rhombohedral AlCr3TiSe8 (R3m) by ML-r²SCAN and PBEsol+U → max. thickness-mode k² 0.1 %
tetragonal Ag2ZnSiO4 (I-4) by ML-r2SCAN meta-GGA → max. thickness-mode k² 1.8 %
monoclinic Hg(ClO3)2 (P21) by ML-r²SCAN+rVV10 and r²SCAN → max. thickness-mode k² 2.3 %
triclinic AgInTeO (P1) by ML-r²SCAN+rVV10 and r²SCAN → max. thickness-mode k² 6.3 %
monoclinic Li2Hf2CdTeS8 (P2) by ML-r2SCAN meta-GGA → max. thickness-mode k² 1.2 %
tetragonal CaCdGe2As4 (I-4) by ML-r²SCAN+rVV10 and r²SCAN → max. thickness-mode k² 2.0 %
rhombohedral Ba2BiIn3O8 (R3m) by ML-r2SCAN meta-GGA → max. thickness-mode k² 3.7 %
rhombohedral Co3Bi4O6F6 (R3) by ML-r²SCAN+U and HSE06 → max. thickness-mode k² 7.8 %
hexagonal Ga(BrO3)3 (P63) by ML-r2SCAN meta-GGA → max. thickness-mode k² 20.5 %
orthorhombic Ba3CrN4 (Pmn21) by ML-r2SCAN meta-GGA → max. thickness-mode k² 6.4 %
orthorhombic YInTe3 (Cmc21) by ML-r²SCAN+rVV10 and r²SCAN → max. thickness-mode k² 0.6 %
monoclinic K2HgGeS4 (Pc) by ML-r2SCAN meta-GGA → max. thickness-mode k² 4.2 %
triclinic Na4AlSi7ON11 (P1) by ML-r2SCAN meta-GGA → max. thickness-mode k² 1.0 %
Ge3As4O12 (I-43d) by ML-r2SCAN meta-GGA → max. thickness-mode k² 0.3 %
Mg2GeSiN4 (I-42m) by ML-r2SCAN meta-GGA → max. thickness-mode k² 2.2 %
Sc2VO4(AsO4) (I-4m2) by ML-r2SCAN meta-GGA → max. thickness-mode k² 0.0 %